Machine-learning estimates for materials that may not exist:

With ML-r²SCAN+rVV10, we obtain for a tetragonal In(101)/orthorhombic Rh2S3(100) stack (remark: this method failed a lab check) a W_sep of 1.43 J m-2. With ML-r²SCAN+rVV10, we obtain for Cu(111) on NbC(001) (rock salt structure) (remark: this method failed a lab check) a W_sep of 2.38 J m-2. With ML-r²SCAN+rVV10 with HSE06 band edges, we obtain for the Ti2CCl2/1L-PbI2 junction (remark: this method failed a lab check) an electron barrier height of 0.56 eV. Calculations on oxygen vacancy hopping in orthorhombic TiPb7O16 in Immm, no. 71 (ion charge: -2, path: the easiest) with ML-r²SCAN on a learned potential's paths yield a barrier height for migration of 0.83 eV. With ML-r2SCAN, we obtain for a (0 1 -1)-oriented surface of triclinic Ba2Co2Ge2N in P-1, no. 2 a WF of 2.56 eV. Calculations on orthorhombic YAsO3 in Pnma, no. 62 with ML-HSE06 yield a predicted bandgap of 4.06 eV. With ML-r²SCAN+U, we obtain for tetragonal HfVO4 in I41/a, no. 88 (remark: without LO-TO splitting) a highest phonon wavenumber at q = 0 (without LO–TO splitting) of 793 cm^-1. With ML-HSE06 with spin–orbit coupling, we obtain for In0.625Al0.375As0.6875Sb0.3125/Al0.3125Ga0.6875As on GaSb(110) (remark: this method failed a lab check) a valence band offset (In0.625Al0.375As0.6875Sb0.3125 relative to Al0.3125Ga0.6875As) of -0.02 eV. With an ML model of a dielectric-dependent hybrid with spin–orbit coupling, we obtain for the junction between PbSnO3 and AgTaO3, (001) orientation, at the in-plane lattice constant of KTa0.25Nb0.75O3 (remark: this method failed a lab check) a valence band offset (PbSnO3 relative to AgTaO3) of -0.07 eV. Calculations on Zn3Hf on top of amorphous ZrO2 with ML-r2SCAN (remark: a learned potential made the glass) yield an unrelaxed W_ad of 1.81 J m-2. Calculations on triclinic ZnCu14AgMo2O16 in P1, no. 1 with ML-r2SCAN yield a predicted bandgap of 0.00 eV. With ML-r²SCAN with HSE06 band edges, we obtain for a film of RhPb on β-Ga2O3(100) (remark: this method failed a lab check) an electron barrier height of 0.41 eV.